Machine-learning estimates, not calculations

ML-estimated HSE06 predicts that a nearest-neighbor pair of strontium replacing a hafnium atom and a lutetium atom occupying a hafnium site in polar orthorhombic HfO2 has a neutral-state association energy of 0.54 eV.

surrogate HSE06 gives the Ge_Si-Mg_C complex in 3C-SiC a binding energy (positive if they attract) (Ge_Si(0) + Mg_C(-2) → Ge_Si–Mg_C(-2)) of -0.04 eV.